Estimated by a model fitted to DFT

formula & symmetry & case & method & remark & result \\
\hline
bixbyite In2O3 & - & Ge_In-K_i complex & ML-estimated HSE06 & - & charge-neutral pair binding energy -0.14 eV \\
GaN & - & defect pair of a vanadium interstitial defect and a F interstitial defect & ML-HSE06 hybrid DFT & shallow levels aren't counted & transition level ε(2+/1+) measured from the VBM 1.69 eV \\
β-Ga2O3 & - & O on Ga's site next to interstitial Mn & surrogate HSE06 & - & pair binding energy (O_Ga(-1) + Mn_i(+1) → O_Ga–Mn_i(0)) 3.6 eV \\
wurtzite AlN & - & O on the N sublattice in the first coordination shell of one La atom in place of a host Al atom & ML-HSE06 & - & energy lowering upon pairing, La_Al(0) + O_N(-1) → La_Al–O_N(-1) 1.22 eV \\
silicon & - & platinum replacing a silicon atom beside germanium in place of one silicon atom & ML-estimated HSE06 & - & binding energy at E_F = the valence band's top 0.01 eV \\
La2O3 & P-3m1 & tellurium hopping via vacancies, hexagonal, on O's site, paired with a vacancy of O, charge -2 & ML-predicted r2SCAN & - & energy barrier for diffusion (excluding formation) 3.27 eV \\
NiSi2 & Fm-3m & Cu migration by the vacancy mechanism, fluorite-type, on Si's site, paired with a vacancy of Si & estimated r2SCAN & - & rate-limiting migration barrier 1.76 eV \\
baddeleyite-type hafnia & - & interstitial vanadium atom paired with N on the O site & surrogate HSE & shallow levels aren't counted & transition level (6+/5+) below E_c 4.9 eV \\
4H-SiC & - & Sr_Si-K_i pair & ML-predicted HSE06 & shallow levels aren't counted & E(+2/+1) − E_VBM 0.07 eV \\
rutile SnO2 & - & 1NN complex of In at a site normally held by Sn with one P atom in place of a host Sn atom & ML-HSE06 & - & binding energy for In_Sn(0) + P_Sn(+1) → In_Sn–P_Sn(+1) 0.63 eV \\
α-quartz SiO2 & P3221 & K at an interstitial site with one Sc atom in place of a host Si atom as its nearest neighbour & estimated HSE06 & - & binding energy (Fermi level at the valence band's top) 0.46 eV \\
alpha-Al2O3 & R-3c & Fe on Al's site next to Ga on Al's site & ML-predicted HSE06 & shallow levels aren't counted & ε(-2/-3) above the valence band maximum 7.99 eV \\
Hf0.5Zr0.5O2 in hafnia's polar orthorhombic form, with Hf and Zr in alternate (001) planes & - & substitutional tungsten on the hafnium sublattice next to a C_i interstitial & ML-predicted HSE06 & - & neutral complex dissociation energy 1.52 eV \\
GaAs & F-43m & Hf_int^0, zinc-blende & ML-estimated r2SCAN & - & migration enthalpy 1.63 eV \\
cuprite Cu2O & - & single Zr atom replacing Cu next to S substituting for O & estimated HSE06 & shallow levels aren't counted & transition level for +1/0 relative to the VBM 1.63 eV \\
SnO & - & Hf atom at an interstitial site in charge state +4, tetragonal & ML-predicted r2SCAN & - & energy barrier for diffusion (excluding formation) 1.35 eV \\
hexagonal BN & - & Cl on N's site next to Cl on N's site & estimated HSE06 & shallow levels aren't counted & transition level above valence band (+4/+2) 2.09 eV \\
zinc-blende GaP & - & B_Ga bound to a nearest-neighbour Ga vacancy carrying total charge -3 & estimated HSE06 & - & energy barrier for diffusion (excluding formation) 2.31 eV \\
ZrO2 & P42/nmc & interstitial gold diffusion, tetragonal, charge +1 & ML-estimated HSE06 & - & migration barrier 1.49 eV \\
rutile TiO2 & P42/mnm & Nb substituting for Ti adjacent to substitutional Sc on the Ti site & ML-HSE06 & - & pair binding energy (Nb_Ti(+1) + Sc_Ti(+1) → Nb_Ti–Sc_Ti(+2)) 0.03 eV \\
alpha-quartz GeO2 & P3121 & Zr_Ge-Ni_i pair & ML-estimated HSE06 & - & fixed-charge binding energy (q = +2) 0.31 eV \\
MgO & Fm-3m & interstitial Pt diffusion, rock-salt, charge 0 & ML-HSE06 & - & migration barrier 0.87 eV \\
zinc-blende InP & - & interstitial H in the first coordination shell of one Sc atom in place of a host In atom & ML-predicted HSE06 & - & binding energy of the neutral pair 0.22 eV \\
ZnTe & F-43m & interstitially diffusing Ga carrying total charge +3, zinc-blende & ML-predicted r2SCAN & - & migration enthalpy 1.07 eV \\